Estimated by a model fitted to DFT

m-ZrO2, pair made of Mg on the Zr site and Mo on the Zr site; ML-HSE06 (remark: shallow levels aren't counted); (-/0) defect level above the top of the valence band 3.18 eV
β-Si3N4, pair made of Hf on the Si site and Y on the Si site; ML-HSE06; binding energy Eb (Hf_{Si}^{×} + Y_{Si}^{×} ⇌ (Hf_{Si}-Y_{Si})^{×}, positive = bound) 0.24 eV
periclase (MgO), pair made of P on the Mg site and Te on the O site; estimated HSE06; binding energy Eb (P_{Mg}′ + Te_{O}^{×} ⇌ (P_{Mg}-Te_{O})′, positive = bound) 1.82 eV
orthorhombic HfO2 (space group Pca2_1), diffusion of interstitial As, polar orthorhombic, q=+1; ML-estimated HSE06; migration barrier 1.27 eV
zinc blende GaSb (space group F-43m), pair made of C on the Sb site and Li on the Ga site; surrogate HSE06; binding energy Eb (C_{Sb}′ + Li_{Ga}′′ ⇌ (C_{Sb}-Li_{Ga})′′′, positive = bound) -0.18 eV
wurtzite ZnO, pair made of Li on the Zn site and Mo on the Zn site; ML-predicted HSE06; binding energy Eb (Fermi energy at the valence band edge, positive = bound) 1.29 eV
wurtzite GaN, pair made of Ca on the Ga site and the N self-interstitial; ML-HSE06 (remark: shallow levels aren't counted); (-/0) defect level above the top of the valence band 2.48 eV
4H-SiC (space group P63mc), S on C's site next to interstitial Cu; ML-HSE06; binding energy Eb (neutral defects, positive = bound) 1.31 eV
θ-Al2O3, pair made of Ag on the Al site and Na on the Al site; ML-HSE06 (remark: shallow levels aren't counted); (2-/-) defect level above the top of the valence band 1.8 eV
zinc blende ZnSe, pair made of Li on the Zn site and P on the Zn site; surrogate HSE06 (remark: shallow levels aren't counted); (2-/0) defect level above the top of the valence band 2.15 eV
zinc-blende GaAs (space group F-43m), B on Ga's site next to interstitial Cl; ML-estimated HSE06; binding energy Eb (B_{Ga}^{×} + Cl_{i}^{×} ⇌ (B_{Ga}-Cl_{i})^{×}, positive = bound) 0.43 eV
cubic BAs (space group F-43m), N on As's site next to a vacancy of As; ML-predicted HSE06; binding energy Eb (N_{As}^{×} + V_{As}^{×} ⇌ (N_{As}-V_{As})^{×}, positive = bound) 0.63 eV
orthorhombic Si2N2O (space group Cmc2_1), pair made of Ca on the Si site and Sn on the Si site; ML-predicted HSE06; binding energy Eb (Ca_{Si}^{•} + Sn_{Si}^{×} ⇌ (Ca_{Si}-Sn_{Si})^{•}, positive = bound) 0.51 eV
wurtzite BeO (space group P6_3mc), pair made of Sb on the Be site and a Be-site vacancy; ML-predicted HSE06; binding energy Eb (Sb_{Be}′ + V_{Be}′′ ⇌ (Sb_{Be}-V_{Be})′′′, positive = bound) -0.32 eV
zinc blende Si0.5Ge0.5, pair made of Ca on the Ge site and interstitial Na, atomically ordered alloy; surrogate HSE06; binding energy Eb (Ca_{Ge}^{×} + Na_{i}^{•} ⇌ (Ca_{Ge}-Na_{i})^{•}, positive = bound) 0.54 eV
c-Si, pair made of interstitial Na and the Si self-interstitial; ML-predicted HSE06 (remark: shallow levels aren't counted); (0/+) defect level above the top of the valence band 0.64 eV
cubic BN (space group F-43m), V_{B}-mediated Na_{B} diffusion, zinc-blende, q=-5; ML-estimated HSE06; migration barrier 3.33 eV
tetragonal SrTiO3, pair made of Ag on the Sr site and Mn on the Ti site; ML-estimated HSE06; binding energy Eb (Ag_{Sr}^{×} + Mn_{Ti}^{•} ⇌ (Ag_{Sr}-Mn_{Ti})^{•}, positive = bound) 0.2 eV
HfZrO4 (space group Pc), F on O's site next to interstitial Li, an ordered alloy; estimated HSE06; binding energy Eb (F_{O}^{•} + Li_{i}′ ⇌ (F_{O}-Li_{i})^{×}, positive = bound) 0.5 eV
beta-Ga2O3 (space group C2/m), F on O's site next to interstitial F; surrogate HSE06; binding energy Eb (neutral defects, positive = bound) 3.97 eV
cubic In2O3, pair made of B on the In site and Na on the In site; ML-estimated HSE06 (remark: shallow levels aren't counted); (+/2+) defect level above the top of the valence band 0.16 eV
2H-MoS2 (space group P63/mmc), Ca on Mo's site next to Si on Mo's site; estimated HSE06 (remark: shallow levels aren't counted); (-/0) defect level above the top of the valence band 0.31 eV
zinc-blende AlAs (space group F-43m), C on Al's site next to P on As's site; ML-HSE06; binding energy Eb (Fermi energy at the conduction band edge, positive = bound) 0.54 eV
cubic TaC (space group Fm-3m), V_{C}-mediated Bi_{C} diffusion, rock-salt; surrogate r2SCAN; migration barrier 4.5 eV
wurtzite AlN (space group P6_3mc), pair made of Na on the Al site and S on the N site; ML-estimated HSE06 (remark: shallow levels aren't counted); (0/+) defect level above the top of the valence band 0.89 eV
InGaZnO4 (space group P2/m), Ta migration by the interstitial mechanism, ordered crystalline, charge +3; estimated r2SCAN; migration barrier 1.15 eV
quartz (SiO2) (space group P3_221), pair made of Fe on the Si site and interstitial Li; surrogate HSE06 (remark: shallow levels aren't counted); (0/+) defect level above the top of the valence band 1.05 eV
alpha-Ge, pair made of S at a substitutional site and Te at a substitutional site; surrogate HSE06; binding energy Eb (Fermi energy at mid-gap, positive = bound) 1.39 eV
cubic Cu (space group Fm-3m), vacancy-mediated vanadium diffusion on the Cu sublattice, fcc; ML-r2SCAN; migration barrier 0.74 eV
zinc-blende ZnS (space group F-43m), Ga on Zn's site next to Sn on Zn's site; ML-HSE06 (remark: shallow levels aren't counted); (-/+) defect level below the bottom of the conduction band 0.43 eV
cubic Mo (space group Im-3m), V_{Mo}-mediated F_{Mo} diffusion, bcc; ML-r2SCAN; migration barrier 1.16 eV
WSe2 (space group P63/mmc), Ti migration by the interstitial mechanism, bulk 2H, charge +2; ML-predicted r2SCAN; migration barrier 1.5 eV